# Predictions of a model fitted to DFT for real and hypothetical materials

La$_{5}$AuSe$_{4}$ (space group Immm) by ML-r²SCAN+rVV10 → plasma energy ħω_p 2.59 eV